Values estimated by a neural network for real and hypothetical materials (not simulated directly)

formula & symmetry & functional & result \\
\hline
strontium calcium silicide SrCa$_3$Si$_2$ & Pmc2$_1$, #26 & ML-DFT (r2SCAN) & m$_h$* 0.65 m0 \\
K2Ag2ZrS4 & C2/m & ML-DFT (r2SCAN) & m$_h$* 0.75 m0 \\
TiCr$_4$Ge$_3$Sb$_4$O$_{24}$ & P-1, #2 & ML-r2SCAN+U & m$_h$* 8.3 m0 \\
NiAl$_3$SiN$_5$ & Pmna, #53 & ML-DFT (r2SCAN) & m$_h$* 2.87 m0 \\
Fr5PtRhI6F6 & P-1 & ML-r2SCAN+rVV10 & m$_h$* 4.0 m0 \\
lanthanum vanadium selenide LaVSe$_4$ & P4$_2$/n, #86 & ML-r2SCAN+rVV10 & m$_h$* 0.87 m0 \\
Hf$_7$Mg$_4$Be$_7$GeN$_{18}$ & P2$_1$/c, #14 & ML-HSE06 with spin-orbit coupling where it matters, averaged at 300 K, over all directions & avg. m$_h$* at the HSE06 level 0.91 m0 \\
Ba$_4$CaZn$_3$Bi$_{16}$Te$_{32}$ & R3m, #160 & ML-DFT (r2SCAN) & m$_h$* 0.83 m0 \\
copper carbodiimide & I-4m2, #119 & an ML model of a calculation of effective masses (r2SCAN on HSE06's structure, without spin-orbit coupling) & direction-averaged hole mass 1.09 m0 \\
BaIn$_4$B$_4$C$_2$N$_6$ & Pnnm, #58 & ML-DFT (r2SCAN) & m$_h$* 0.95 m0 \\
rubidium bismuth barium fluoride RbBiBa$_2$F$_8$ & R3, #146 & ML-DFT (r2SCAN) & m$_h$* 13.8 m0 \\
Sr5Cr3O12Cl & P63 & ML-r2SCAN+U & m$_h$* 27.8 m0 \\
sodium zinc mercury selenide Na$_2$Zn$_2$HgSe$_6$ & P-1, #2 & ML-r2SCAN+rVV10 & m$_h$* 1.17 m0 \\
bismuth indium oxide Bi$_3$InO$_6$ & P2$_1$/c, #14 & ML-DFT (r2SCAN) & m$_h$* 2.19 m0 \\
ZnIrSbSeS & Pca21 & ML-r2SCAN+rVV10 & m$_h$* 0.63 m0 \\
Y$_2$Ag$_2$Se$_3$S & Cm, #8 & ML-DFT (r2SCAN) & m$_h$* 0.55 m0 \\
Bi$_2$PoSe$_2$ & P321, #150 & ML-r2SCAN+rVV10 & m$_h$* 0.34 m0 \\
Ca6CoP2N & P21/c & ML-r2SCAN+rVV10 & m$_h$* 3.05 m0 \\
lutetium molybdenum oxide Lu$_6$MoO$_{12}$ & R-3, #148 & ML-DFT (r2SCAN) & m$_h$* 3.3 m0 \\
AuZn2AlSe4 & I-42m & ML-DFT (r2SCAN) & m$_h$* 0.84 m0 \\
potassium copper fluoride K$_2$CuF$_5$ & P4/mmm, #123 & ML-DFT (r2SCAN) & m$_h$* 4.1 m0 \\
Li$_2$Ge$_3$S$_2$N$_2$O$_2$ & P-1, #2 & ML-DFT (r2SCAN) & m$_h$* 2.21 m0 \\
C$_5$NCl$_5$ & Pc, #7 & ML-r2SCAN+rVV10 & m$_h$* 6.8 m0 \\
beryllium iron palladium fluoride BeFe$_4$Pd$_2$F$_{16}$ & Fmm2, #42 & ML-DFT (r2SCAN) & m$_h$* 26.1 m0 \\